Calculated results with some random noise added

{"compound": "α-aluminium oxide", "space_group": "#167", "system": "Ga–N defect pair (Ga_{Al}–N_{O})", "method": "approximate HSE06 hybrid DFT", "binding energy (positive if they attract) (Ga_Al(0) + N_O(+3) → Ga_Al–N_O(+3)) [eV]": -0.02}
{"compound": "ZB indium(III) phosphide", "system": "Be–P defect pair (Be_{In}–P_{In})", "method": "approximate HSE06 hybrid DFT", "binding energy (positive if they attract) (Be_In(-1) + P_In(+1) → Be_In–P_In(0)) [eV]": 0.38}
{"compound": "HfZrO4", "space_group": "Pc", "system": "F on O's site next to Sc on Hf's site, an ordered alloy", "method": "approximate HSE06 hybrid DFT", "binding energy (positive if they attract) (F_O(+1) + Sc_Hf(-1) → F_O–Sc_Hf(0)) [eV]": 0.71}
{"compound": "wurtzite aluminum nitride", "space_group": "#186", "system": "Ca–vacancy defect pair (Ca_{Al}–V_{Al})", "method": "approximate HSE06 hybrid DFT", "remark": "Ca_Al–v_Al(-4) may not be converged; Ca_Al–v_Al can rearrange into a lower defect; v_Al can rearrange into a lower defect", "binding energy (positive if they attract) (Ca_Al(-1) + v_Al(-3) → Ca_Al–v_Al(-4)) [eV]": -0.25}
{"compound": "4H-SiC", "space_group": "P63mc", "system": "P on Si's site next to interstitial C", "method": "approximate HSE06 hybrid DFT", "binding energy (positive if they attract) (P_Si(+1) + C_i(+1) → P_Si–C_i(+2)) [eV]": -0.6}
{"compound": "tetragonal hafnium orthosilicate", "space_group": "#141", "system": "hafnium–oxygen divacancy (V_{Hf}–V_{O})", "method": "approximate HSE06 hybrid DFT", "remark": "v_Hf–v_O(-4) may not be converged; v_Hf(-4) may not be converged", "binding energy (positive if they attract) (v_Hf(-4) + v_O(0) → v_Hf–v_O(-4)) [eV]": 0.89}
{"compound": "m-hafnium dioxide", "system": "Zr–vacancy defect pair (Zr_{Hf}–V_{Hf})", "method": "approximate HSE06 hybrid DFT", "remark": "the host may rearrange around Zr_Hf–v_Hf(-1); the host may rearrange around v_Hf(-1)", "binding energy (positive if they attract) (Zr_Hf(0) + v_Hf(-1) → Zr_Hf–v_Hf(-1)) [eV]": 0.18}
{"compound": "wurtzite gallium(III) nitride", "system": "Be–vacancy defect pair (Be_{Ga}–V_{Ga})", "method": "approximate HSE06 hybrid DFT", "remark": "Be_Ga–v_Ga(0) can rearrange into a lower defect; Be_Ga–v_Ga can rearrange into a lower defect", "binding energy (positive if they attract) (Be_Ga(-1) + v_Ga(+1) → Be_Ga–v_Ga(0)) [eV]": 0.8}
{"compound": "h-boron nitride", "space_group": "#194", "system": "N–vacancy defect pair (N_{B}–V_{B})", "method": "approximate HSE06 hybrid DFT", "remark": "v_B can rearrange into a lower defect", "binding energy (positive if they attract) (N_B(0) + v_B(-1) → N_B–v_B(-1)) [eV]": 1.81}
{"compound": "monoclinic zirconium oxide", "space_group": "#14", "system": "Nb–Y defect pair (Nb_{Zr}–Y_{Zr})", "method": "approximate HSE06 hybrid DFT", "binding energy (positive if they attract) (Nb_Zr(+1) + Y_Zr(0) → Nb_Zr–Y_Zr(+1)) [eV]": 0.12}
{"compound": "c-silicon", "system": "As–N defect pair (As_{Si}–N_{Si})", "method": "approximate HSE06 hybrid DFT", "binding energy (positive if they attract) (As_Si(+1) + N_Si(-1) → As_Si–N_Si(0)) [eV]": 1.33}
{"compound": "rhombohedral lanthanum aluminum oxide", "space_group": "#167", "system": "Si–vacancy defect pair (Si_{Al}–V_{La})", "method": "approximate HSE06 hybrid DFT", "remark": "the host may rearrange around Si_Al–v_La(0)", "binding energy (positive if they attract) (between neutral defects) [eV]": 4.28}
{"compound": "alpha-quartz germanium oxide", "space_group": "#152", "system": "N–Si defect pair (N_{O}–Si_{Ge})", "method": "approximate HSE06 hybrid DFT", "binding energy (positive if they attract) (Fermi level at mid-gap) [eV]": -0.38}
{"compound": "InGaZnO4", "space_group": "P2/m", "system": "N on O's site next to a vacancy of In, an ordered alloy", "method": "approximate HSE06 hybrid DFT", "remark": "the host may rearrange around v_In(0)", "binding energy (positive if they attract) (N_O(+1) + v_In(0) → N_O–v_In(+1)) [eV]": 5.4}
{"compound": "zinc-blende ZnS", "space_group": "#216", "system": "Al–Al defect pair (Al_{Zn}–Al_{Zn})", "method": "approximate HSE06 hybrid DFT", "binding energy (positive if they attract) (Al_Zn(+1) + Al_Zn(+1) → Al_Zn–Al_Zn(+2)) [eV]": -0.66}
{"compound": "bixbyite indium sesquioxide", "system": "N–W defect pair (N_{O}–W_{In})", "method": "approximate HSE06 hybrid DFT", "remark": "the host may rearrange around N_O–W_In(+5); N_O–W_In(+5) may not be converged", "binding energy (positive if they attract) (N_O(+2) + W_In(+3) → N_O–W_In(+5)) [eV]": -1.11}